Machine-learning estimates, not calculations

Calculations on P6/mmm YSi2(10-11) on I41md NbP(103) with surrogate r2SCAN+rVV10 yield an ideal work of separation (W_sep) of 1.82 J m⁻².
With surrogate r2SCAN+rVV10, we obtain for cubic TiIr3(111) on top of cubic Pd3Sn(111) an ideal work of separation (W_sep) of 4.2 J m⁻².
Calculations on α-Ti3AlC2(0001) on top of cubic HfW2(111) with surrogate r2SCAN+rVV10 yield an ideal work of separation (W_sep) of 5.63 J m⁻².
Calculations on cubic PbTe(100) on top of cubic CrN(100) with surrogate r2SCAN+rVV10 yield an ideal work of separation (W_sep) of 0.75 J m⁻².
With surrogate r2SCAN+rVV10, we obtain for hexagonal Ti3Se4(11-20) on top of L12 Ni3Si(100) an ideal work of separation (W_sep) of 2.15 J m⁻².
Calculations on orthorhombic CrB(021) on top of tetragonal Nb3B2(110) with surrogate r2SCAN+rVV10 yield an ideal work of separation (W_sep) of 6.33 J m⁻².
With surrogate r2SCAN+rVV10, we obtain for cubic ScAl3(100) on top of orthorhombic CsPbBr3(010) (remark: this method failed a lab check: work of separation) an ideal work of separation (W_sep) of 0.96 J m⁻².
With surrogate r2SCAN+rVV10, we obtain for rhombohedral PdCoO2(01-12) on top of rhombohedral B6P(10-11) (remark: this method failed a lab check: work of separation) an ideal work of separation (W_sep) of 2.8 J m⁻².
Calculations on hexagonal Nb2GaC(0001) on top of cubic Fe(110) with surrogate r2SCAN+rVV10 yield an ideal work of separation (W_sep) of 4.91 J m⁻².
With surrogate r2SCAN+rVV10, we obtain for F-43m AlAs(111)A on Fm-3m CaF2(111) an ideal work of separation (W_sep) of 1.04 J m⁻².
Calculations on δ-NbN(100) on top of cubic RuAl(111) with surrogate r2SCAN+rVV10 yield an ideal work of separation (W_sep) of 3.73 J m⁻².
Calculations on RuAl(110) bonded to LaInO3(100) with surrogate r2SCAN+rVV10 (remark: this method failed a lab check: a work of adhesion's change between two substrates) yield a separation work of 2.18 J m⁻².
With surrogate r2SCAN+rVV10, we obtain for hexagonal Ti5Si3(10-10) on top of cubic Tm2O3(110) (remark: this method failed a lab check: work of separation) an ideal work of separation (W_sep) of 2.95 J m⁻².
With surrogate r2SCAN+rVV10, we obtain for fcc Al(111) on top of cubic SrCl2(110) (remark: this method failed a lab check: work of separation) an ideal work of separation (W_sep) of 0.31 J m⁻².
With surrogate r2SCAN+rVV10, we obtain for trigonal MgI2(0001) on top of cubic Mg2Sn(111) an ideal work of separation (W_sep) of 0.21 J m⁻².
With surrogate r2SCAN+rVV10, we obtain for Pm-3m ScRh3(110) on P4/nmm WO3(001) (remark: this method failed a lab check: work of separation) an ideal work of separation (W_sep) of 1.65 J m⁻².
Calculations on monoclinic TaSe3(001) on top of fcc Ag(111) with surrogate r2SCAN+rVV10 yield an ideal work of separation (W_sep) of 1.01 J m⁻².
Calculations on I4/mcm Ta2Si(112) on Pnma GdAlO3(110) with surrogate r2SCAN+rVV10 (remark: this method failed a lab check: work of separation) yield an ideal work of separation (W_sep) of 2.39 J m⁻².
With surrogate r2SCAN+rVV10, we obtain for cubic Nb3Sn(100) on top of cubic InP(100) (remark: this method failed a lab check: work of separation) an ideal work of separation (W_sep) of 3.06 J m⁻².
Calculations on β′-NbRu(110) on top of trigonal Sc2C(0001) with surrogate r2SCAN+rVV10 yield an ideal work of separation (W_sep) of 3.45 J m⁻².
Calculations on cubic Pd3Sn(100) on top of cubic YPd3(110) with surrogate r2SCAN+rVV10 yield an ideal work of separation (W_sep) of 3.11 J m⁻².
With surrogate r2SCAN+rVV10, we obtain for hexagonal LaGa2(0001) on top of cubic Ir(110) an ideal work of separation (W_sep) of 4.27 J m⁻².
Calculations on tetragonal Pt3Ge(101) on top of fcc Al(110) with surrogate r2SCAN+rVV10 yield an ideal work of separation (W_sep) of 3.53 J m⁻².
With surrogate r2SCAN+rVV10, we obtain for hexagonal Tm(10-10) on top of Chevrel-phase Mo3Te4(10-11) an ideal work of separation (W_sep) of 2.42 J m⁻².
Calculations on hcp Tl(0001) on top of SiO2(001) [P41212] with surrogate r2SCAN+rVV10 (remark: this method failed a lab check: work of separation) yield an ideal work of separation (W_sep) of 0.77 J m⁻².
Calculations on kagome CoSn(0001) on top of hexagonal C(0001) with surrogate r2SCAN+rVV10 yield an ideal work of separation (W_sep) of 0.3 J m⁻².
With surrogate r2SCAN+rVV10, we obtain for orthorhombic Cu3Sn(100) on top of monoclinic Ca3V2O8(100) (remark: this method failed a lab check: work of separation) an ideal work of separation (W_sep) of 0.62 J m⁻².
With surrogate r2SCAN+rVV10, we obtain for tetragonal MnPd(110) on top of rhombohedral MoB2(10-14) an ideal work of separation (W_sep) of 3.27 J m⁻².
With surrogate r2SCAN+rVV10, we obtain for Ag(001) bonded to polar orthorhombic hafnia-type ZrO2(110) (remark: this method failed a lab check: a work of adhesion's change between two substrates) a separation work of 0.92 J m⁻².
Calculations on FeB-type ZrGe(010) on top of orthorhombic BaI2(100) with surrogate r2SCAN+rVV10 (remark: this method failed a lab check: work of separation) yield an ideal work of separation (W_sep) of 0.65 J m⁻².
With surrogate r2SCAN+rVV10, we obtain for orthorhombic YSi(010) on top of ε-GaSe(0001) (remark: this method failed a lab check: work of separation) an ideal work of separation (W_sep) of 0.84 J m⁻².
With surrogate r2SCAN+rVV10, we obtain for Cu(111) on TaB(101) (CrB structure) (remark: this method has passed no lab check, and failed one on pairs that react) a separation work of 3.3 J m⁻².